Machine-learning estimates, not calculations

surrogate hybrid DFT (HSE06) gives the tellurium–antimony complex (Te_C–Sb_Si) in 4H-SiC an association energy (isolated defects minus complex) for EF = Ev + Eg/2 of -1.46 eV.

estimated hybrid DFT (HSE06) gives Y on Hf's site next to interstitial Be in HfZrO4 in Pc (an ordered alloy) an association energy (isolated defects minus complex) for neutral defects of 3.63 eV.

estimated hybrid DFT (HSE06) predicts that the vacancy–selenium complex (Vac_N–Se_N) in GaN has an association energy (isolated defects minus complex) for (Se_N–Vac_N)²⁺ from Se_N¹⁺ + Vac_N¹⁺ of -0.11 eV.

ML-predicted hybrid DFT (HSE06) predicts that the chlorine–zinc complex (Clᵢ–Zn_La) in hexagonal La₂O₃ in P-3m1, no. 164 has an association energy (isolated defects minus complex) for (Zn_La–Clᵢ)¹⁻ from Zn_La¹⁻ + Clᵢ⁰ of 0.81 eV.

estimated hybrid DFT (HSE06) gives the antimony–nitrogen complex (Sb_Mo–N_S) in 2H-MoS₂ an association energy (isolated defects minus complex) for EF = Ev + Eg/2 of -0.26 eV.

surrogate hybrid DFT (HSE06) predicts that the tungsten–silver complex (W_Ga–Ag_Ga) in InGaZnO₄ in P2/m, no. 10 (an ordered alloy) has an association energy (isolated defects minus complex) for (Ag_Ga–W_Ga)¹⁺ from Ag_Ga²⁻ + W_Ga³⁺ of 2.32 eV.

ML-estimated hybrid DFT (HSE06) predicts that the vacancy–germanium complex (Vac_O–Ge_Mg) in MgO has an association energy (isolated defects minus complex) for (Ge_Mg–Vac_O)²⁺ from Ge_Mg²⁺ + Vac_O⁰ of 1.37 eV.

ML-hybrid DFT (HSE06) predicts that the oxygen–lithium complex (Oᵢ–Li_Zn) in ZnSe has an association energy (isolated defects minus complex) for neutral defects of 0.92 eV.

estimated hybrid DFT (HSE06) gives the silicon–calcium complex (Si_Be–Ca_Be) in wurtzite BeO in P6₃mc, no. 186 an association energy (isolated defects minus complex) for (Ca_Be–Si_Be)⁴⁻ from Ca_Be²⁻ + Si_Be²⁻ of 1.12 eV.

ML-hybrid DFT (HSE06) gives the carbon–zinc complex (Cᵢ–Zn_Ge) in Ge an association energy (isolated defects minus complex) for (Zn_Ge–Cᵢ)⁰ from Zn_Ge²⁻ + Cᵢ¹⁺ + h⁺ of 1.38 eV.

ML-predicted hybrid DFT (HSE06) gives the beryllium–arsenic complex (Be_Si–As_O) in zircon-type HfSiO₄ an association energy (isolated defects minus complex) for (As_O–Be_Si)⁴⁺ from As_O⁴⁺ + Be_Si⁰ of 5.99 eV.

ML-hybrid DFT (HSE06) predicts that the oxygen–indium complex (O_Sr–In_Ti) in tetragonal SrTiO₃ has an association energy (isolated defects minus complex) for (In_Ti–O_Sr)⁰ from In_Ti¹⁻ + O_Sr¹⁺ of 0.28 eV.

surrogate hybrid DFT (HSE06) gives W on Ga's site next to a vacancy of Ga in zinc-blende GaAs in F-43m an association energy (isolated defects minus complex) for (W_Ga–Vac_Ga)¹⁺ from W_Ga²⁺ + Vac_Ga¹⁻ of 1.52 eV.

ML-predicted hybrid DFT (HSE06) predicts that interstitial Cr next to interstitial Na in θ-Al2O3 in C2/m has an association energy (isolated defects minus complex) for neutral defects of 1.31 eV.

estimated hybrid DFT (HSE06) predicts that the oxygen–copper complex (Oᵢ–Cuᵢ) in monoclinic HfO₂ in P2₁/c, no. 14 has an association energy (isolated defects minus complex) for (Cuᵢ–Oᵢ)³⁻ from Cuᵢ¹⁻ + Oᵢ²⁻ of 0.13 eV.

surrogate hybrid DFT (HSE06) predicts that the zinc–phosphorus complex (Zn_Ca–P_F) in fluorite CaF₂ has an association energy (isolated defects minus complex) for (P_F–Zn_Ca)⁴⁺ from P_F⁴⁺ + Zn_Ca⁰ of 2.21 eV.

ML-predicted hybrid DFT (HSE06) predicts that the iron–chlorine complex (Feᵢ–Clᵢ) in argutite (GeO₂) has an association energy (isolated defects minus complex) for (Clᵢ–Feᵢ)²⁺ from Clᵢ¹⁺ + Feᵢ¹⁺ of 0.2 eV.

ML-hybrid DFT (HSE06) gives the selenium–nitrogen complex (Se_O–N_O) in c-In₂O₃ an association energy (isolated defects minus complex) for (N_O–Se_O)¹⁻ from N_O¹⁻ + Se_O⁰ of 0.18 eV.

ML-hybrid DFT (HSE06) predicts that N on As's site next to Te on As's site in zinc-blende AlAs in F-43m has an association energy (isolated defects minus complex) for (N_As–Te_As)¹⁺ from N_As⁰ + Te_As¹⁺ of 0.13 eV.

ML-estimated hybrid DFT (HSE06) gives the iron–vacancy complex (Feᵢ–Vac_Si) in Si an association energy (isolated defects minus complex) for (Vac_Si–Feᵢ)²⁻ from Vac_Si²⁻ + Feᵢ⁰ of 1.92 eV.

ML-estimated hybrid DFT (HSE06) predicts that the potassium–carbon complex (K_Cu–C_Cu) in Cu₂O in Pn-3m, no. 224 has an association energy (isolated defects minus complex) for p-type limit, EF = Ev of 0.72 eV.

surrogate hybrid DFT (HSE06) predicts that the copper–zinc complex (Cuᵢ–Zn_Ga) in β-Ga₂O₃ in C2/m, no. 12 has an association energy (isolated defects minus complex) for n-type limit, EF = Ec of 0.72 eV.

ML-hybrid DFT (HSE06) gives the iron–magnesium complex (Feᵢ–Mg_Si) in alpha-quartz SiO₂ in P3₂21, no. 154 an association energy (isolated defects minus complex) for neutral defects of 5.4 eV.

ML-predicted hybrid DFT (HSE06) predicts that the scandium–calcium complex (Sc_Al–Ca_Al) in AlN has an association energy (isolated defects minus complex) for (Ca_Al–Sc_Al)⁰ from Ca_Al⁰ + Sc_Al⁰ of 0.01 eV.

estimated hybrid DFT (HSE06) gives the oxygen–calcium complex (Oᵢ–Ca_Si) in β-Si₃N₄ an association energy (isolated defects minus complex) for neutral defects of 1.66 eV.

ML-estimated hybrid DFT (HSE06) gives Mo on W's site next to interstitial Li in 2H-WSe2 in P63/mmc an association energy (isolated defects minus complex) for (Mo_W–Liᵢ)¹⁺ from Mo_W⁰ + Liᵢ¹⁺ of -0.12 eV.

ML-hybrid DFT (HSE06) predicts that the vacancy–phosphorus complex (Vac_O–P_O) in ZnO has an association energy (isolated defects minus complex) for (P_O–Vac_O)¹⁻ from P_O¹⁻ + Vac_O⁰ of 0.35 eV.

ML-estimated hybrid DFT (HSE06) predicts that Cd on W's site next to Hf on W's site in 2H-WS2 in P63/mmc has an association energy (isolated defects minus complex) for (Cd_W–Hf_W)⁰ from Cd_W⁰ + Hf_W⁰ of 0.65 eV.

estimated hybrid DFT (HSE06) predicts that the oxygen–germanium complex (Oᵢ–Ge_In) in CuAu-I ordered InGaAs₂ (an ordered alloy) has an association energy (isolated defects minus complex) for (Ge_In–Oᵢ)¹⁺ from Ge_In¹⁺ + Oᵢ⁰ of 0.23 eV.

ML-hybrid DFT (HSE06) gives the cobalt–rhenium complex (Coᵢ–Re_Cd) in CdTe an association energy (isolated defects minus complex) for (Re_Cd–Coᵢ)¹⁺ from Re_Cd⁰ + Coᵢ¹⁺ of 0.24 eV.

surrogate hybrid DFT (HSE06) gives the tantalum–beryllium complex (Ta_In–Be_In) in InP an association energy (isolated defects minus complex) for neutral defects of 1.51 eV.

surrogate hybrid DFT (HSE06) predicts that the nitrogen–hafnium complex (Nᵢ–Hf_Sn) in tetragonal SnO has an association energy (isolated defects minus complex) for EF = Ev + Eg/2 of 0.39 eV.